# Predictions of a model fitted to DFT for materials that may not exist

With ML-DFT (r2SCAN), we obtain for paired Al-on-Y and Y-on-Al antisites in Y$_{7}$AlGa$_{4}$Te$_{4}$ in Fm$\bar{3}$m (charge: 0) a ΔE for site exchange of a nearby atom pair of 2.51 eV. With ML-DFT (r2SCAN), we obtain for paired H-on-Br and Br-on-H antisites in C$_{13}$H$_{8}$BrN$_{3}$O in P$\bar{1}$ (charge: 0) a ΔE for site exchange of a nearby atom pair of 1.68 eV. Calculations on Ta and C on each other's sites in TaCr4C4 in I4/m (charge: 0) with ML-DFT (r2SCAN) yield a ΔE for site exchange of a nearby atom pair of 6.45 eV. With ML-DFT (r2SCAN), we obtain for paired Ta-on-Ag and Ag-on-Ta antisites in Ta$_{3}$Ag$_{2}$ in C2/m (charge: 0) a ΔE for site exchange of a nearby atom pair of 1.25 eV. With ML-DFT (r2SCAN), we obtain for paired Sn-on-Mg and Mg-on-Sn antisites in Mg$_{3}$Zn$_{8}$Sn in P3m1 (charge: 0) a ΔE for site exchange of a nearby atom pair of 0.19 eV. With ML-r²SCAN+rVV10, we obtain for paired Ca-on-Cu and Cu-on-Ca antisites in CaCu$_{2}$S$_{2}$ in I4$_{1}$/amd (charge: 0) a ΔE for site exchange of a nearby atom pair of 1.92 eV. With ML-r²SCAN+rVV10, we obtain for Al and S on each other's sites in AlS in Pnnm (charge: 0) a ΔE for site exchange of a nearby atom pair of 4.90 eV. With ML-DFT (r2SCAN), we obtain for Ru and Ge on each other's sites in Fe5Ge3Pd2Ru5 in P4/n (charge: 0) a ΔE for site exchange of a nearby atom pair of 0.77 eV. With ML-r²SCAN+rVV10, we obtain for paired N-on-O and O-on-N antisites in C$_{2}$H$_{6}$SrN$_{8}$O$_{4}$ in C2/c (charge: 0) a ΔE for site exchange of a nearby atom pair of 2.73 eV. With ML-r²SCAN+rVV10, we obtain for Sr and Cr on each other's sites in SrCuCrS3 in P21/m (charge: 0) a ΔE for site exchange of a nearby atom pair of 3.52 eV. Calculations on paired P-on-Pd and Pd-on-P antisites in K$_{3}$Pd$_{3}$P$_{2}$ in R$\bar{3}$m (charge: 0) with ML-DFT (r2SCAN) yield a ΔE for site exchange of a nearby atom pair of 1.73 eV. Calculations on paired Nb-on-Al and Al-on-Nb antisites in Nb$_{8}$AlSnC$_{4}$ in P6$_{3}$/mmc (charge: 0) with ML-DFT (r2SCAN) yield a ΔE for site exchange of a nearby atom pair of 2.44 eV. Calculations on Sc and Zn on each other's sites in Sc2ZnS4 in Fd-3m (charge: 0) with ML-r²SCAN+rVV10 yield a ΔE for site exchange of a nearby atom pair of 1.31 eV. Calculations on paired Ni-on-Ge and Ge-on-Ni antisites in YNi$_{2}$Ge$_{2}$ in I4/mmm (charge: 0) with ML-DFT (r2SCAN) yield a ΔE for site exchange of a nearby atom pair of 1.88 eV. Calculations on O and Se on each other's sites in Tm2O2Se in I4/mmm (charge: 0) with ML-DFT (r2SCAN) yield a ΔE for site exchange of a nearby atom pair of 5.40 eV. Calculations on Ga and Mg on each other's sites in Mg2Ga3 in P4/mbm (charge: 0) with ML-DFT (r2SCAN) yield a ΔE for site exchange of a nearby atom pair of 0.74 eV.